Estimates, from a fitted model

# ML-estimated band gap [electron volts]; ML-estimated total thermal conductivity [W m⁻¹ K⁻¹]; ML-estimated melting point [K]; ML-estimated hardness [GPa]
Sr3Sc2O5Fe2Sb2 is 0.56, 2.22, 1761, 5.5
Li2Hg3(SnTe4)2 is 0.65, 0.71, 793, 1.07
InNaO8Os0.02W1.98 is 3.77, 2.97, 1353, 5.2
Ag3.76Li0.24P2S7 is 2.58, 0.346, 870, 1.42
Na2Bi8S3 is 0.35, 3.42, 733, 0.73
Nb2SiSe4 (space group P2_1/c, No. 14) is 0.67, 1.78, 1527, 4.20
K3HoTi2O7 is 4.08, 1.55, 1593, 4.95
RbEu5O6 is 1.36, 1.96, 2090, 5.1
RbLaCdSe3 (space group Cmcm, No. 63) is 2.64, 0.94, 1321, 1.31
Tl3SbSe3 is 1.26, 0.318, 624, 0.58
Cs2KCoCl6 is 2.77, 0.66, 745, 1.08
Li2.9Cs0.1Sb is 1.45, 2.48, 1225, 2.37
RbF0.98Br0.02 is 9.83, 1.90, 1054, 0.306
Cd0.4Hg0.6AlSbSe is 1.12, 1.61, 1151, 2.27
CdTe0.9S0.1 is 1.45, 2.13, 1289, 0.75
Sr3Pr0.2Er1.8P4S16 is 3.14, 0.97, 1229, 2.48
Yb0.92In0.08VO4 is 3.70, 3.59, 1993, 7.8
PbTe0.45Se0.35S0.18O0.02 is 0.35, 0.88, 1151, 0.51
Mg2ZnCo0.03Cu0.97O4 is 2.59, 6.5, 1769, 6.4
SrAl2SnSe6 is 2.21, 0.64, 1165, 3.31
MnZnS3O8 is 4.49, 1.82, 823, 3.25
SrO3 is 3.74, 1.72, 1082, 3.03
Ta3I8 is 0.55, 1.11, 954, 1.43
K2Bi4S7 is 1.21, 0.83, 971, 0.80